These calculated values have been blurred a little, so none is exact

We ran approximate HSE06 on a defect pair of Hf-site Sc and Hf-site Ti in ZrHfO4 (#7) (an ordered alloy) and found that its binding energy (positive if they attract) (Sc_Hf(-1) + Ti_Hf(0) → Sc_Hf–Ti_Hf(-1)) is 0.4 eV.